However they are worded, all statements below give machine-learned estimates of the named method's results, not calculations or measurements. Some random noise has been added.

Evaluating the energy of segregation (dopant at the optimal interface site minus dopant in the semiconductor) for one Al atom in an interstitial position at the interface of Si(111) with an overlayer of V3Pt (remark: an idealized interface) with ML-estimated r2SCAN gives -1.93 eV.
For W at an interstitial site with a single Nb atom replacing Al as its nearest neighbour in Al2O3 (R-3c) (remark: all defects neutral), the ML-estimated HSE06 pairwise binding energy is about 2.8 eV.
Evaluating the separation energy per unit area (after relaxation, impurity kept on the side that minimizes the energy) for the Be(0001)/MgF2(101) (rutile structure) interface with an amount of C equivalent to 0.38 ML (remark: not checked against measurements) with ML-estimated r2SCAN gives 0.9 J/m2.
For a defect pair in α-Al2O3 with substitutional S on the O site next to substitutional Nb on the Al site, ML-estimated HSE06 gives the pair binding energy (neutral charge states, negative if unbound) as 0.2 eV.
For a layer of CuAu(101) on a substrate of rock salt-type LiF(001) with an amount of Cr equivalent to 1/2 ML sandwiched between them (remark: not checked against measurements), ML-estimated r2SCAN gives the relaxed work of adhesion as 0.78 J/m².
For reference, the ML-estimated HSE06 incremental binding energy (separate cluster and interstitial minus the combined complex, all neutral) for a single Ta interstitial held at a vacancy with two Se on neighbouring lattice sites in Si (Fd-3m) is 1.4 eV.
Modelling Au(001) on FeB-type TiSi(110) with a sheet density of 7.2e14 B atoms per cm² where the two meet (remark: this method has passed no lab check, and failed one on pairs that react) with ML-estimated r2SCAN+rVV10, one finds that the interfacial work of separation (both surfaces relaxed, impurity retained by the one that binds it more strongly) is 2.3 J/m².
The value we adopt for the ML-estimated HSE06 pair binding energy of one Te atom in place of a host Ge atom adjacent to a single Hf atom replacing Ge in Ge (remark: all defects neutral) is 1.5 eV.
Entry for SiGe containing the Y_Ge substitutional defect and Hf on the Si sublattice as nearest neighbours: ML-estimated HSE06 pair binding strength (energy by which the neutral pair lies below its separate neutral constituents) = about 2.5 eV.
The ML-estimated r2SCAN data give the relaxed separation energy per unit area for an overlayer of AgMg(110) on Mg-ended aluminium diboride-type MgB2(0001) with 7.8 atoms of S per square nanometre at the buried interface (remark: not checked against measurements) as 1.5 J/m2.
Here the interface segregation energy for the Cl_i defect at the plane of contact between Na and Si(001) (remark: an idealized interface) is given by ML-estimated r2SCAN as -6.5 eV.
Entry for the Si monovacancy with a single Pt atom replacing Ge as its nearest neighbour in SiGe, ordered as zinc blende (the real alloy is random): ML-estimated HSE06 binding energy (drop in energy from two distant neutral defects to one neutral pair) = 1.78 eV.
